ML estimates for real and hypothetical materials

With ML-LDA, we obtain for Ti$_{15}$Ge$_2$P$_2$N$_{12}$ in Cm a bulk modulus of 247 GPa.
Calculations on InYO$_2$ in C2/m with ML-r²SCAN+U yield a bulk modulus of 75 GPa.
Calculations on In$_5$IrNd in P4/mmm with ML-r²SCAN yield a bulk modulus of 80 GPa.
With ML-r²SCAN+rVV10, we obtain for Au$_6$Pt$_6$MoZr$_2$Hf in Pmm2 a bulk modulus of 208 GPa.
With ML-r²SCAN, we obtain for NiSr$_3$C$_4$ in C2/m a bulk modulus of 59 GPa.
Calculations on Sc$_8$O$_6$N in Fm$\bar{3}$m with ML-r²SCAN yield a bulk modulus of 169 GPa.
Calculations on La$_3$YC$_3$ in P$\bar{6}$2m with ML-r²SCAN yield a bulk modulus of 69 GPa.
With ML-r²SCAN, we obtain for Ru$_3$Li$_5$N$_3$ in P$\bar{6}$2m a bulk modulus of 115 GPa.
Calculations on BiAsMnO$_6$ in C2/c with ML-r²SCAN+U yield a bulk modulus of 159 GPa.
Calculations on Cs8Rb4Se9O3 in P-62m with ML-r²SCAN+rVV10 yield a bulk modulus of 16.5 GPa.
With ML-r²SCAN+rVV10, we obtain for Sr2LaBiO6 in C2/m a bulk modulus of 121 GPa.
With ML-r²SCAN, we obtain for In$_2$BiTe$_3$ in P$\bar{3}$m1 a bulk modulus of 38.9 GPa.
With ML-r²SCAN+rVV10, we obtain for U2I2Br3Cl3 in P21 a bulk modulus of 12.8 GPa.
With ML-r²SCAN, we obtain for Co4Cu7NiO12 in P-6m2 a bulk modulus of 175 GPa.
Calculations on ScZrPt6 in P4/mmm with ML-r²SCAN yield a bulk modulus of 230 GPa.
With ML-r²SCAN+rVV10, we obtain for LiInPGeAs in R3m a bulk modulus of 48.1 GPa.